Estimated by a model fitted to DFT

[ML-estimated HSE06] 3C-SiC [F-43m], single Al atom replacing Si in the first coordination shell of Be occupying one Si site: binding energy (positive if they attract) (Fermi level at mid-gap) = -0.39 eV
[ML-predicted HSE06] baddeleyite-type HfO2, N_O-N_O complex: binding energy (positive if they attract) (N_O(+2) + N_O(+2) → N_O–N_O(+4)) = 2.91 eV